## orthorhombic Ca2BiSbIr3Pd3 (Ima2)
ML-r2SCAN results
bulk elastic modulus: 130 GPa

## melt-quenched amorphous As–Te–Se (30 at.% As, 61 at.% Te and 9 at.% Se)
ML-r2SCAN+D3 results
remark: a learned potential made the glass
formation energy per atom: 0.11 eV atom⁻¹

## orthorhombic Ta5Al6 (Immm), Al–Ta exchange defect, charge: 0
ML-r2SCAN results
energy required to interchange two atoms on nearby lattice sites: 1.07 eV

## triclinic C5H5N9O6 (P-1)
ML-r2SCAN+rVV10 results
effective mass of electrons: 12.2 m₀

## orthorhombic BaGa2SnS6 (Pmn2_1)
ML-HSEsol results
remark: without LO-TO splitting
top zone-centre optical mode: 418 cm^-1

## melt-quenched amorphous Sn0.52Mg0.37Zn0.11Ox
ML-r2SCAN with HSE06's shift results
remark: a learned potential made the glass; this method failed a lab check
predicted optical gap E_opt from Tauc extrapolation: 2.72 eV

## orthorhombic Hf3Pt4 (Immm)
ML-PBEsol+SOC results
electrical resistivity at 300 K: 27.8 micro-ohm cm

## rhombohedral Sr3Y4O9 (R32)
ML-r2SCAN results
hole eff. mass: 3.6 m₀

## amorphous Al0.6Hf0.4Se1.7 on GaN
ML-r2SCAN with hybrid band edges results
remark: a learned potential made the glass; this method failed a lab check
conduction band step from GaN to Al0.6Hf0.4Se1.7: 1.32 eV

## Bi2Al4O9(010)/RbH(110) interface
ML-r2SCAN+rVV10 results
remark: this method failed a lab check
work of separation: 0.58 J m-2

## NiGe(111) (MnP type) covered by Ba(110)
ML-r2SCAN+rVV10 results
remark: this method failed a lab check
work of separation: 2.02 J m-2

## YPd3 on a Ga2AsP(001) substrate
ML-r2SCAN with HSE06 band edges results
remark: this method failed a lab check
n-type Schottky barrier height: 1.04 eV

## monoclinic Ca11Al14O32 (C2), oxygen self-interstitial (O_i)
ML-HSE06 results
remark: further charges may be stable
(0/−1) charge transition level above the VBM: 2.54 eV

## In0.875Ga0.125As/Hg0.375Zn0.625Se on Zn0.5625Mg0.4375Se(001)
ML-HSE06+SOC results
remark: this method failed a lab check
conduction band step from In0.875Ga0.125As to Hg0.375Zn0.625Se: 0.04 eV

## monoclinic CaCe2PoBO5 (C2)
ML-r2SCAN, quasi-harmonic to first order results
r²SCAN orientation-averaged coefficient of linear thermal expansion at 300 K: 10.2 ppm/K

## orthorhombic SrSnS3 (Pnma), neutral strontium-site vacancy (VSr), Sr-rich
ML-r2SCAN results
energy of formation: 6.87 eV